Machine-learning estimates for known or invented materials:

Cs2S [P63/mmc], (0001) surface / ML-r2SCAN+rVV10 / ionization potential (IP): 2.13 eV
Ca2ZnN2 (001) deposited on NdN (100), coincidence cell 2 / ML-r2SCAN+rVV10 (remark: this method failed a lab check) / work of interfacial separation: 0.91 J/m²
SrSn0.75Ge0.25O3–SrHf0.25Ti0.75O3 heterointerface on a (001) SrTiO3 substrate / an ML model of a dielectric-dependent hybrid + spin-orbit coupling (remark: this method failed a lab check) / valence band offset of SrSn0.75Ge0.25O3 with respect to SrHf0.25Ti0.75O3: -0.56 eV
amorphous Si36Mg33Sr31 oxide / ML-DFT (r2SCAN) (remark: a learned potential made the glass) / estimated band gap including tail states: 4.10 eV
ZrPN3 [Amm2] / ML-DFT (r2SCAN) / bulk modulus B_0: 190 GPa
TlKO2 [R-3m], hydrogen interstitial defect / ML-DD-RSH-CAM (remark: further charges may be stable) / E(0/+) - E_VBM: 2.98 eV
CrSeO4F [C2/c] / ML-hybrid DFT (HSE06) / electronic contribution to the dielectric constant: 3.18
Pd(111) on MgO(001) (rock salt structure) / ML-r2SCAN+rVV10 with HSE06 band edges / Schottky barrier Φ_n: 4.13 eV
amorphous Si52La40Zr8 oxynitride with 20% N / an ML model of a learned potential / volumetric mass density: 4.56 g/cm3
Re2WN [P3m1] / ML-DFT (r2SCAN) / bulk modulus B_0: 367 GPa
monolayer GeS on PtTe2 / ML-r2SCAN+rVV10 / energy per unit area to separate the interface into unrelaxed slabs: 0.33 J/m²
C7H14AgF3O3S4Si [P21] / ML-r2SCAN+rVV10 / average electron effective mass: 5.0 mₑ
glassy Ti–La–Hf–O (19 at.% Ti, 11.3 at.% La, 4.9 at.% Hf and 64.8 at.% O) / ML-r2SCAN+rVV10 (remark: a learned potential made the glass) / energy of formation ΔE_f: -3.58 eV/atom
GdN [Fm-3m], (100) surface, from the bulk band edges / ML-DFT (r2SCAN) / ionization potential (IP): 3.21 eV
RuAl2 (001) deposited on K2SO4 (001) / ML-r2SCAN+rVV10 (remark: this method failed a lab check) / work of interfacial separation: 0.38 J/m²
monoclinic BiVO4 (110)/K2SnCl6 (100) / ML-r2SCAN+rVV10 with HSE06 band edges / valence band offset of BiVO4 with respect to K2SnCl6: 0.71 eV
Tl2SiO3 [P-1], (100) surface / ML-DFT (r2SCAN) / surface energy per unit area: 0.17 J/m²
glassy GeSiTe (atomic ratio Ge:Si:Te = 63:10:27) / an ML model of a learned potential / volumetric mass density: 4.89 g/cm3
GdLa12Si3C3S [P2/m], neutral lanthanum vacancy, La-rich / ML-DFT (r2SCAN) / defect formation energy: 1.50 eV
Ni11S24 [P2/m], neutral sulfur vacancy, S-rich / ML-r2SCAN+rVV10 / defect formation energy: 0.69 eV
MgF2 [I41/amd], fluorine diffusing interstitially, ion charge: -1, path: the easiest / ML-r2SCAN on a learned potential's paths / activation energy for migration: 0.01 eV
Al0.25Ga0.75P–In0.3125Ga0.6875P heterointerface on a (001) Al0.25Ga0.75P substrate / ML-HSE06 + spin-orbit coupling (remark: this method failed a lab check) / conduction band offset of In0.3125Ga0.6875P with respect to Al0.25Ga0.75P: 0.05 eV
Al2GaRh5B2 [P4/mbm], neutral rhodium vacancy, Rh-rich / ML-DFT (r2SCAN) / defect formation energy: 2.09 eV
NiCoHf (001) [Imma] / an ML model of the study of adsorption in HSE06+D4 (starting from r2SCAN's structures) / ΔE_ads of O (HSE06-D4): -2.51 eV
In2Te2Se [C2/c] / ML-hybrid DFT (HSE06) / estimated E_g: 1.65 eV
AuRhMn [P63/mmc] / ML-DFT (r2SCAN) / shear modulus of elasticity: 58 GPa
CsLiMoO4 [F-43m], Li migration by the vacancy mechanism, charge: 2, path: the easiest / ML-HSE06 on a learned potential's paths / activation energy for migration: 0.87 eV
C6H13Cl2NO2PtS [P-1] / ML-r2SCAN+rVV10 / average electron effective mass: 5.0 mₑ
glassy Ta–Ti–O (21.2 at.% Ta, 8.6 at.% Ti and 70.2 at.% O) / ML-r2SCAN with HSE06's shift (remark: a learned potential made the glass; this method failed a lab check) / estimated optical gap E_opt from Tauc extrapolation: 4.36 eV
Cu5In5Zn10Hf8Te12 [P213] / ML-r2SCAN+rVV10 / Tr(κ_L)/3 of the isotopically pure material at 300 K (BTE, r2SCAN functional): 1.51 W/m·K
Pb3Bi2As2Se4 [R-3m], (0001) surface / ML-r2SCAN+rVV10 / surface energy per unit area: 0.18 J/m²
glassy GeAsTeSe (atomic ratio Ge:As:Te:Se = 27:15:34:24) / ML-r2SCAN+D3 (remark: a learned potential made the glass) / estimated bandgap without tail states: 1.15 eV